Machine-learning estimates for real and hypothetical materials

| compound | space group | system | functional | migration barrier [eV] |
|---|---|---|---|---|
| As$_{27}$Ga$_{26}$La | F-43m | Ga$_{\mathrm{i}}$ migration, ion charge: 2, path: the easiest | ML-HSE06 on a learned potential's paths | 0.91 |
| ZnMnCaP2 | No. 10 | Mn_i diffusion, ion charge: 3, path: the easiest | ML-r2SCAN on a learned potential's paths | 0.82 |
| Ba$_{2}$Bi$_{2}$Ca$_{7}$S$_{10}$Te$_{2}$ | P2$_{1}$ | S$_{\mathrm{i}}$ migration, path: the easiest | ML-r2SCAN+rVV10 on a learned potential's paths | 0.66 |
| La$_{4}$O$_{8}$Pd$_{3}$ | I4/mmm | O$_{\mathrm{i}}$ migration, path: the easiest | ML-r2SCAN on a learned potential's paths | 1.23 |
| AgFe5O8 | P4332 | Fe migration by the vacancy mechanism, charge: 2, path: the easiest | ML-r2SCAN on a learned potential's paths | 1.04 |
| AgFe$_{2}$S$_{3}$ | Cmce | Fe$_{\mathrm{i}}$ migration, ion charge: 2, path: the easiest | ML-r2SCAN on a learned potential's paths | 0.72 |
| ZnSc2O4 | Fd-3m | Zn migration by the vacancy mechanism, charge: 2, path: the easiest | ML-HSE06 on a learned potential's paths | 0.88 |
| Al$_{2}$GeNi$_{3}$ | R-3m | Ni vacancy hopping, path: the easiest | ML-r2SCAN on a learned potential's paths | 1.45 |
| Cu$_{5}$FeO$_{13}$Rh$_{6}$ | Pmn2$_{1}$ | Rh vacancy hopping, ion charge: 2, path: the easiest | ML-r2SCAN on a learned potential's paths | 1.90 |
| BiNbO$_{4}$ | P3$_{1}$21 | Bi vacancy hopping, ion charge: 2, path: the easiest | ML-HSE06 on a learned potential's paths | 1.66 |
| Ti3C2As | R-3m | C migration by the vacancy mechanism, path: the easiest | ML-r2SCAN on a learned potential's paths | 3.06 |
| La$_{2}$Mo$_{2}$O$_{9}$ | P-1 | La vacancy hopping, ion charge: 3, path: the easiest | ML-r2SCAN on a learned potential's paths | 2.38 |
| OSr | Fm-3m | Sr$_{\mathrm{i}}$ migration, ion charge: 2, path: the easiest | ML-HSE06 on a learned potential's paths | 0.54 |
| AlLaO$_{3}$ | Pnma | O vacancy hopping, ion charge: -2, path: the easiest | ML-HSE06 on a learned potential's paths | 0.45 |
| Ba$_{5}$CoSb$_{3}$ | P6$_{3}$/mcm | Ba$_{\mathrm{i}}$ migration, path: the easiest | ML-r2SCAN+rVV10 on a learned potential's paths | 0.43 |
| Mg2Si2C2O3 | P-3m1 | O migration by the vacancy mechanism, charge: -2, path: the easiest | ML-r2SCAN on a learned potential's paths | 1.93 |
| BaMn2Al9 | P6/mmm | Al migration by the interstitial mechanism, path: the easiest | ML-r2SCAN on a learned potential's paths | 0.67 |
| CuGe$_{2}$Ni$_{5}$ | I4/mmm | Cu vacancy hopping, path: the easiest | ML-r2SCAN on a learned potential's paths | 1.02 |
| K5Sn2 | R-3m | Sn migration by the vacancy mechanism, path: the easiest | ML-r2SCAN on a learned potential's paths | 1.16 |
| Al$_{7}$O$_{12}$V | R3 | O vacancy hopping, ion charge: -2, path: the easiest | ML-HSE06 on a learned potential's paths | 1.33 |
| C$_{10}$H$_{10}$O$_{4}$S$_{2}$ | P-1 | S vacancy hopping, ion charge: -1, path: the easiest | ML-r2SCAN+rVV10 on a learned potential's paths | 0.95 |
| CoSn$_{2}$ | I4/mcm | Sn$_{\mathrm{i}}$ migration, path: the easiest | ML-r2SCAN on a learned potential's paths | 0.22 |
| C$_{9}$H$_{7}$Cl$_{2}$NO | P-1 | N vacancy hopping, ion charge: 2, path: the easiest | ML-r2SCAN on a learned potential's paths | 1.14 |
| Br$_{4}$CdCsRb | Imma | Rb vacancy hopping, ion charge: 1, path: the easiest | ML-r2SCAN+rVV10 on a learned potential's paths | 0.40 |